Within ML-r2SCAN meta-GGA, Y6CuPd2Se8 (space group #139) is found to have a Drude plasma frequency of 2.63 eV.